These notes report only estimates from a machine-learned model of what the named methods would give, not calculations or measurements. Some random noise has been added.

For the segregation energy (negative when the best interface site is more stable than a site inside the semiconductor) of an extra scandium atom between lattice sites where ScNi2Ga meets Si(110) (remark: an idealized interface), surrogate r²SCAN yields about -2.4 eV.
The entry for the B_i defect at the interface that Ge(001) forms with Ir (remark: an idealized interface) records the surrogate r²SCAN segregation energy (best interface site versus semiconductor bulk, negative values favour pile-up) as -3.01 eV.
The surrogate r²SCAN value of the bulk-to-interface segregation energy for an extra chromium atom between lattice sites where TiSi meets Ge(111) (remark: an idealized interface) is -1.9 eV.
We consider an extra nitrogen atom between lattice sites at the plane of contact between Mo3Ge and Si(111) (remark: an idealized interface), for which the surrogate r²SCAN dopant segregation energy (best interface site relative to the semiconductor interior, negative if the interface is preferred) is -2.23 eV.
As for selenium at a site normally held by Si placed at the Pt2Si-on-SiGe(110) interface (remark: an idealized interface), the solute segregation energy (energy with the dopant at its preferred interface site less that with it in the semiconductor) with surrogate r²SCAN comes out at -1.5 eV.
System: bismuth on a host lattice site at the junction of ErAu (relaxed from COD 1510124) and Si(111) (remark: an idealized interface); functional: surrogate r²SCAN; interfacial segregation energy: about -1.4 eV.
At the surrogate r²SCAN level, the segregation energy (minimum dopant energy over interface sites minus its energy within the semiconductor) for the Au/Si(111) heterointerface hosting the tantalum interstitial (remark: an idealized interface) is -2.3 eV.
